A fitted model's guesses for real and hypothetical materials:

Mg2CoTa2O8 (C2/m)
functional: ML-DFT-HSE06
predicted least direct gap: 4.5 eV

Ba3ZnW2O9 (C2)
functional: ML-DFT-HSE06
predicted least direct gap: 1.4 eV

MgGaP12ON21 (P21/m)
functional: ML-DFT-HSE06
predicted least direct gap: 5.3 eV

LiTl3SiS7 (P63)
functional: ML-DFT-r2SCAN
predicted least direct gap: 1.6 eV

K2MgScAg2F9 (P-1)
functional: ML-DFT-r2SCAN
predicted least direct gap: 3.1 eV

Tb6Mg3Ga9OsO21 (P4/mmm)
functional: ML-DFT-r2SCAN
remark: 4f levels left out
predicted least direct gap: 0.6 eV

HEuP4O12 (P21/c)
functional: ML-DFT-HSE06
predicted least direct gap: 3.8 eV

KGdP4O12 (P21)
functional: ML-r2SCAN+U
predicted least direct gap: 5.6 eV

Li4WO5 (P-1)
functional: ML-r2SCAN+U+rVV10
predicted least direct gap: 4.0 eV

C13F18BrNO2 (P21)
functional: ML-r2SCAN+rVV10
predicted least direct gap: 3.9 eV

KAgPuO3 (P21/m)
functional: ML-DFT-HSE06
predicted least direct gap: 2.5 eV

BeAl2O3Se (P1)
functional: ML-r2SCAN+rVV10
predicted least direct gap: 3.9 eV

Zn4In4Se5S5 (Cm)
functional: ML-DFT-HSE06
predicted least direct gap: 1.5 eV

Ba4YNbO8 (Cmmm)
functional: ML-DFT-r2SCAN
predicted least direct gap: 3.3 eV

CdPuF6 (Fm-3m)
functional: ML-DFT-r2SCAN
predicted least direct gap: 1.6 eV

Ra3Sr3Ti3GaN9 (P63/m)
functional: ML-DFT-HSE06
predicted least direct gap: 2.7 eV